Estimates for ideal, clean interfaces

{"compound": "CoGe(001) with an YZn(110) overlayer", "method": "ML-r²SCAN+rVV10", "ideal work of separation [J m-2]": 3.47}